Estimated by a model fitted to DFT

We ran estimated HSE06 on the first-neighbour pair formed by the Na_Si substitutional defect and one H atom in an interstitial position in alpha-quartz SiO2 (remark: shallow levels aren't counted) and found that its ε(+1/0) − E_V is 1.11 eV.
When a complex of substitutional K on the Hf sublattice and a Ti atom occupying a Hf site in monoclinic HfO2 is calculated with ML-estimated HSE06 (remark: shallow levels aren't counted), the 0/-1 charge-state transition energy above the VBM is 1.04 eV.
When the Pd_Ge-Sb_Ge pair in diamond-cubic Ge (Fd-3m) is calculated with ML-HSE06 (remark: shallow levels aren't counted), the ε(+1/0) − E_V is 0.17 eV.
When the Br_Te-I_Te complex in zinc-blende CdTe is calculated with surrogate HSE06 (remark: shallow levels aren't counted), the +2/0 level relative to the VBM is 1.46 eV.
We ran estimated HSE06 on the nearest-neighbour configuration of one Sn atom in place of a host Ga atom and Ti occupying one Ga site in wurtzite GaN (remark: shallow levels aren't counted) and found that its +2/+1 level, VBM-referenced is 2.39 eV.
We ran estimated HSE06 on an extra, interstitial Co atom beside Hf in place of one Ca atom in α-CaF2 (remark: shallow levels aren't counted) and found that its +2/+1 level, VBM-referenced is 6.84 eV.
We ran surrogate HSE06 on the nearest-neighbour configuration of Be substituting for La and the Si_Al substitutional defect in rhombohedral LaAlO3 (R-3c) (remark: shallow levels aren't counted) and found that its thermodynamic charge transition level (+2/+1) from the valence band is 0.45 eV.
When one N atom in an interstitial position with the C-on-Zr substitution as its nearest neighbour in HfZrO4 (Pc) (an ordered alloy) is calculated with surrogate HSE06 (remark: shallow levels aren't counted), the +1/-1 level, VBM-referenced is 2.73 eV.
We ran estimated HSE06 on a complex of interstitial C and an extra F atom between lattice sites at nearest-neighbour separation in monoclinic ZrO2 (P21/c) (remark: shallow levels aren't counted) and found that its +1/0 level relative to the VBM is 3.03 eV.
When P occupying one In site and one Zn atom in place of a host In atom side by side in bixbyite In2O3 (Ia-3) is calculated with ML-predicted HSE06 (remark: shallow levels aren't counted), the location of ε(+2/+1) above the valence band edge is 0.5 eV.
We ran ML-predicted HSE06 on a complex of selenium replacing a nitrogen atom and tellurium in place of one nitrogen atom in wurtzite AlN (remark: shallow levels aren't counted) and found that its energy of the +1/0 transition above the valence band top is 4.93 eV.
We ran estimated HSE06 on Sn on the Sc site beside Mo replacing a Sc atom in cubic Sc2O3 (remark: shallow levels aren't counted) and found that its transition level above valence band (+3/+2) is 2.35 eV.